Estimated by a model fitted to DFT

ML-estimated r2SCAN+rVV10 predicts that triiron silicide (111) on nickel monoaluminide (110) has a work of separation (WoS) of 2.99 J/m².